Machine-learning estimates, not calculations

Task: estimate the ML-predicted HSE06 result for the complex formed by a Si monovacancy and a Br-on-Si substitution in 4H-carborundum (P6$_{3}$mc, No. 186) (remark: shallow levels aren't counted).
Answer: (−/2−) charge transition level below the CBM 0.61 eV

Task: estimate the surrogate HSE06 result for the complex formed by a N-on-O substitution and a Li-on-Hf substitution in m-hafnium(IV) oxide.
Answer: association energy (E$_{F}$ = E$_{v}$ + E$_{g}$/2, isolated defects minus complex) -0.78 eV